All values below are estimates from a machine-learned model of what the named method would give, not calculations or measurements. Some random noise has been added.

At the ML-predicted r2SCAN+rVV10 level, the relaxed adhesion energy (work per area to split the interface, minimized over which surface keeps the impurity) for the Li (110)/TaN-ended Ta$_{2}$N (-12-11) interface with H at an areal density of 13.7 nm^-2 (remark: this method has passed no lab check, and failed one on pairs that react) is about 2.0 J m⁻².
We consider K (110) bonded to WSi$_{2}$ (001) with 2.33 ML of Ti in between (remark: not checked against measurements), for which the ML-predicted DFT-r2SCAN relaxed work of separation (cost per unit area of detaching the film, with the impurity on the more favourable face) is 0.9 J m⁻².
The relaxed separation energy per unit area that ML-predicted r2SCAN+rVV10 assigns to the Cu (111)-on-NiSi (011) interface carrying 5.3 atoms/nm² of N (remark: this method has passed no lab check, and failed one on pairs that react) is about 2.5 J m⁻².
Method: ML-predicted DFT-r2SCAN; property: work of separation after relaxation; structure: CoSi (110) coated with Cd (0001), with C impurities at 1.1e15 cm⁻² at the boundary (remark: not checked against measurements); value: 0.4 J m⁻².
ML-predicted DFT-r2SCAN | the Rh (111)/TiN (001) boundary decorated with O at a dose of 1.2e15 cm^-2 (remark: not checked against measurements) | interfacial work of separation | about 0.9 J m⁻²
System: the Pt (111)/tetragonal zirconia-structured ZrO$_{2}$ (001) boundary decorated with 12.9 atoms of O per square nanometre (remark: not checked against measurements); functional: ML-predicted DFT-r2SCAN; impurity-modified work of separation: about 0.19 J m⁻².
Turning to Pt$_{3}$Sn (111) bonded to Y$_{2}$Si$_{2}$O$_{7}$ (110) with 1.3e15 H atoms per square centimetre in between (remark: not checked against measurements), the ML-predicted DFT-r2SCAN relaxed work of separation (cost per unit area of detaching the film, with the impurity on the more favourable face) amounts to 0.4 J m⁻².
ML-predicted DFT-r2SCAN interfacial work of separation for Co (0001) in contact with PtCoO$_{2}$ (01-12) across an interface containing 2.9e14 atoms/cm² of N (remark: not checked against measurements): about 2.15 J m⁻².
